ScIn3/AlSb(001) interface
functional: ML-r2SCAN with HSE06 band edges
remark: this method failed a lab check
E_c − E_F at the interface: 0.66 eV

glassy Zr0.6Al0.19Sr0.11La0.1O0.909N0.557
functional: ML-r2SCAN with HSE06's shift
remark: a learned potential made the glass; this method failed a lab check
estimated Tauc gap: 3.40 eV

ZrNi/c-BN(001) interface
functional: ML-r2SCAN meta-GGA
interfacial energy σ: 2.94 J/m^2

Yb/InP(100) interface
functional: ML-r2SCAN meta-GGA
interfacial energy σ: -2.75 J/m^2

orthorhombic LiMgInTe3 [C2221, orthorhombic]
functional: ML-r2SCAN meta-GGA
high-frequency dielectric constant: 5.92

monoclinic Ca2SiAg2SnTeS2(010) surface [Cc, monoclinic]
functional: ML-r2SCAN meta-GGA
valence band maximum below the vacuum level: 4.40 eV

α-tricalcium dinitride, V_N migration, ion charge: -3, path: the easiest
functional: ML-HSE06 on a learned potential's paths
activation barrier for hopping: 1.75 eV

glassy As22Si12Se32Te34
functional: ML-r2SCAN+D3
remark: a learned potential made the glass
estimated bandgap energy with band tails omitted: 1.39 eV

GaP0.875As0.125/Mg0.875Zn0.125S interface on GaP(001)
functional: ML-HSE06 + SOC
remark: this method failed a lab check
valence band offset E_v(GaAs0.125P0.875) − E_v(Zn0.125Mg0.875S): 1.96 eV

TiZr7S16 [R3m]
functional: ML-HSE06+D3
heat of formation: -1.68 eV per atom

monoclinic CaPdP2 [P21/m, monoclinic]
functional: ML-r2SCAN meta-GGA
shear modulus μ: 37.1 GPa

orthorhombic NdAg9Au17 [Imm2, orthorhombic]
functional: ML-r2SCAN meta-GGA
remark: 4f levels left out
estimated band gap E_g: 0.00 eV

tetragonal HfNi2Si2 [I4/mmm, tetragonal], Ni_Si + Si_Ni antisite pair, charge: 0
functional: ML-r2SCAN meta-GGA
site-exchange energy for two neighboring atoms: 2.18 eV

K3OI(100)/BaSe(100) interface
functional: ML-r2SCAN+rVV10 with HSE06 band edges
valence band offset E_v(K3OI) − E_v(BaSe): 0.08 eV

monoclinic Mg8Te3SeS4 [Cc, monoclinic], Se antisite on the S site, in the growth regime where the defect forms most readily
functional: ML-r2SCAN+rVV10 with HSE06 band edges
remark: further charges may be stable
formation energy for E_F in the middle of the band gap: -0.05 eV

glassy 86.2SiO2-11.3TiO2-2.6Li2O (mol%)
functional: ML-r2SCAN+rVV10
remark: a learned potential made the glass
energy of formation from the elements: -2.99 eV per atom